Estimates for ideal, clean interfaces

ML-predicted r2SCAN+rVV10 run on Pnma BaCu2Se2(101) on P63/mmc MnTe(0001) finished: W_sep = 1.21 J/m2
ML-predicted r2SCAN+rVV10 run on iridium (111) coating on aluminum nitride (112̄0) (remark: this method failed its lab check) finished: W_sep = 2.4 J/m2
ML-predicted r2SCAN+rVV10 run on CaPtO₃ (001)/strontium selenide (100) interface finished: W_sep = 1.03 J/m2
ML-predicted r2SCAN+rVV10 run on Ta₄AlC₃ (0001)/tin (100) interface finished: W_sep = 3.01 J/m2